Output of a DFT surrogate for real and hypothetical materials:

tetragonal MgZnTe2 (magnesium zinc telluride) in P-4m2, tetragonal, T = 300 K / ML-r2SCAN+rVV10 / lattice thermal conductivity κ_pure of isotopically pure material 12.4 W/m·K
tetragonal CaCd2C4 (calcium cadmium carbide) in I41/a, tetragonal, T = 300 K / ML-r²SCAN / lattice thermal conductivity κ_pure of isotopically pure material 4.9 W/m·K
rhombohedral Ag3KS2 (silver potassium sulfide) in R-3, rhombohedral, T = 300 K / ML-r2SCAN+rVV10 / lattice thermal conductivity κ_pure of isotopically pure material 0.46 W/m·K
CuScS2 in P63mc / ML-r²SCAN / r2SCAN-BTE orientationally averaged lattice thermal conductivity at 300 K in the isotopically pure limit 4.1 W/m·K
monoclinic C9H5BrO2 in P21, monoclinic, T = 300 K / ML-r²SCAN / lattice thermal conductivity κ_pure of isotopically pure material 1.49 W/m·K
rhombohedral Sr3MgO4 (strontium magnesium oxide) in R-3, rhombohedral, T = 300 K / ML-r2SCAN+U / lattice thermal conductivity κ_pure of isotopically pure material 3.04 W/m·K
Na3Ho2Sc3Hg3Te13 in Cmcm / ML-r2SCAN+rVV10 / r2SCAN-BTE orientationally averaged lattice thermal conductivity at 300 K in the isotopically pure limit 0.56 W/m·K
monoclinic ScInS2 (scandium indium sulfide) in P21/m, monoclinic, T = 300 K / ML-r2SCAN+rVV10 / lattice thermal conductivity κ_pure of isotopically pure material 1.27 W/m·K